ML-r²SCAN gives YPt<sub>6</sub>Pd<sub>2</sub>Ca<sub>2</sub> (space group Amm2) a ρλ product along the least favorable axis of 25 ×10⁻¹⁶ Ω m².
ML-r²SCAN predicts that Au<sub>7</sub>Al<sub>14</sub>BeTh<sub>7</sub>Li (space group Cmcm) has a ρλ product along the least favorable axis of 65 ×10⁻¹⁶ Ω m².
ML-r²SCAN predicts that RhYbSi (space group Pnma) has a ρλ product along the least favorable axis of 29 ×10⁻¹⁶ Ω m².
ML-r²SCAN predicts that ZnCu<sub>2</sub>Pd<sub>3</sub> (space group P-3m1) has a ρλ product along the least favorable axis of 17 ×10⁻¹⁶ Ω m².
ML-r²SCAN gives Pd<sub>9</sub>La<sub>2</sub>Sr (space group P4/mmm) a ρλ product along the least favorable axis of 24 ×10⁻¹⁶ Ω m².
ML-r²SCAN predicts that Pt<sub>4</sub>Zn<sub>10</sub>Al<sub>27</sub>Y<sub>11</sub>Ca<sub>6</sub> (space group P422) has a ρλ product along the least favorable axis of 66 ×10⁻¹⁶ Ω m².
ML-r²SCAN predicts that beryllium diboride (space group P6/mmm) has a ρλ product along the least favorable axis of 8 ×10⁻¹⁶ Ω m².
ML-r²SCAN gives Ti<sub>4</sub>Zr<sub>4</sub>BPN<sub>5</sub> (space group R3m) a ρλ product along the least favorable axis of 27 ×10⁻¹⁶ Ω m².
ML-r²SCAN predicts that Ni<sub>4</sub>Fe<sub>3</sub>Ge<sub>4</sub> (space group Immm) has a ρλ product along the least favorable axis of 28 ×10⁻¹⁶ Ω m².
ML-r²SCAN predicts that InZn<sub>6</sub> (space group P4/nbm) has a ρλ product along the least favorable axis of 12 ×10⁻¹⁶ Ω m².
ML-r²SCAN predicts that Yb<sub>4</sub>Rh<sub>2</sub>Ni<sub>2</sub>ZrHf<sub>2</sub> (space group Pm) has a ρλ product along the least favorable axis of 39 ×10⁻¹⁶ Ω m².
ML-r²SCAN gives CdPm<sub>6</sub>S<sub>4</sub> (space group Cmcm) a ρλ product along the least favorable axis of 43 ×10⁻¹⁶ Ω m².
ML-r²SCAN gives IrMo (space group P4/mmm) a ρλ product along the least favorable axis of 8 ×10⁻¹⁶ Ω m².
ML-r²SCAN gives ScAl2Co2P2Ru (space group I-4m2) a ρλ product along the least favorable axis of 37 ×10⁻¹⁶ Ω m².
ML-r²SCAN gives Zr<sub>5</sub>MgN<sub>6</sub> (space group C2/m) a ρλ product along the least favorable axis of 16 ×10⁻¹⁶ Ω m².
ML-r²SCAN predicts that Li<sub>4</sub>ScBIrRh<sub>4</sub> (space group I4/mmm) has a ρλ product along the least favorable axis of 17 ×10⁻¹⁶ Ω m².
ML-r²SCAN gives NiTcTa<sub>4</sub> (space group I422) a ρλ product along the least favorable axis of 15 ×10⁻¹⁶ Ω m².
ML-r²SCAN gives Os<sub>3</sub>P (space group Imm2) a ρλ product along the least favorable axis of 20 ×10⁻¹⁶ Ω m².
ML-r²SCAN predicts that ZrZn (space group Cmc2<sub>1</sub>) has a ρλ product along the least favorable axis of 23 ×10⁻¹⁶ Ω m².
ML-r²SCAN predicts that NiCaSi<sub>2</sub> (space group Cmcm) has a ρλ product along the least favorable axis of 21 ×10⁻¹⁶ Ω m².
ML-r²SCAN predicts that In<sub>2</sub>Ag (space group C2/m) has a ρλ product along the least favorable axis of 12 ×10⁻¹⁶ Ω m².
ML-r²SCAN predicts that Zn<sub>2</sub>RuEu<sub>2</sub> (space group Immm) has a ρλ product along the least favorable axis of 30 ×10⁻¹⁶ Ω m².
ML-r²SCAN gives MnCo₂GaC (space group P4/mmm, no. 123) a ρλ product along the least favorable axis of 27 ×10⁻¹⁶ Ω m².
ML-r²SCAN gives La<sub>2</sub>BAg (space group P4/mmm) a ρλ product along the least favorable axis of 19 ×10⁻¹⁶ Ω m².